β-Al$_{1.25}$In$_{0.25}$Ga$_{0.5}$O$_{3}$/β-(Al$_{0.75}$Ga$_{0.25}$)$_{2}$O$_{3}$ heterostructure, coherently strained to (010)-oriented β-Al$_{1.25}$Ga$_{0.75}$O$_{3}$ by an ML model of a dielectric-dependent hybrid with spin–orbit coupling (remark: this method failed a lab check) => electron barrier from β-Al$_{1.25}$In$_{0.25}$Ga$_{0.5}$O$_{3}$ into β-Al$_{1.5}$Ga$_{0.5}$O$_{3}$ 0.87 eV
LaSc$_{0.5}$Y$_{0.5}$O$_{3}$/NaSbO$_{3}$ heterostructure, coherently strained to (001)-oriented SrTiO$_{3}$ by an ML model of a dielectric-dependent hybrid with spin–orbit coupling (remark: this method failed a lab check) => electron barrier from LaSc$_{0.5}$Y$_{0.5}$O$_{3}$ into NaSbO$_{3}$ -4.04 eV
NaSbO3/La0.5Y0.5Al0.75Ga0.25O3 on LaScO3(001) by an ML model of a dielectric-dependent hybrid with spin–orbit coupling (remark: this method failed a lab check) => electron barrier from NaSbO$_{3}$ into La$_{0.5}$Y$_{0.5}$Al$_{0.75}$Ga$_{0.25}$O$_{3}$ 3.95 eV
LaAlO$_{3}$/NaSbO$_{3}$ heterostructure, coherently strained to (001)-oriented SrTiO$_{3}$ by an ML model of a dielectric-dependent hybrid with spin–orbit coupling (remark: this method failed a lab check) => electron barrier from LaAlO$_{3}$ into NaSbO$_{3}$ -2.82 eV
LaIn$_{0.75}$Al$_{0.25}$O$_{3}$/K$_{0.5}$Ag$_{0.5}$SbO$_{3}$ heterostructure, coherently strained to (001)-oriented SrHf$_{0.25}$Ti$_{0.75}$O$_{3}$ by an ML model of a dielectric-dependent hybrid with spin–orbit coupling (remark: this method failed a lab check) => electron barrier from LaIn$_{0.75}$Al$_{0.25}$O$_{3}$ into K$_{0.5}$Ag$_{0.5}$SbO$_{3}$ -3.87 eV
SrHf$_{0.25}$Sn$_{0.75}$O$_{3}$/SrHfO$_{3}$ heterostructure, coherently strained to (001)-oriented PbHfO$_{3}$ by an ML model of a dielectric-dependent hybrid with spin–orbit coupling (remark: this method failed a lab check) => electron barrier from SrHf$_{0.25}$Sn$_{0.75}$O$_{3}$ into SrHfO$_{3}$ 1.38 eV
β-Al$_{0.75}$In$_{0.25}$GaO$_{3}$/β-(Al$_{0.625}$Ga$_{0.375}$)$_{2}$O$_{3}$ heterostructure, coherently strained to (001)-oriented β-AlIn$_{0.25}$Ga$_{0.75}$O$_{3}$ by an ML model of a dielectric-dependent hybrid with spin–orbit coupling (remark: this method failed a lab check) => electron barrier from β-Al$_{0.75}$In$_{0.25}$GaO$_{3}$ into β-Al$_{1.25}$Ga$_{0.75}$O$_{3}$ 0.69 eV
AgTa0.25Sb0.75O3/PbHf0.25Ge0.75O3 on AgTa0.25Sb0.75O3(001) by an ML model of a dielectric-dependent hybrid with spin–orbit coupling (remark: this method failed a lab check) => electron barrier from AgTa$_{0.25}$Sb$_{0.75}$O$_{3}$ into PbHf$_{0.25}$Ge$_{0.75}$O$_{3}$ 1.26 eV